monoclinic Sb1 Se15 V16 (Cm) by ML-r²SCAN → interband ε<sub>2</sub> at 2 eV 9.0
tetragonal P4 Pt1 V3 Y2 (P-4m2) by ML-r²SCAN → interband ε<sub>2</sub> at 2 eV 17.8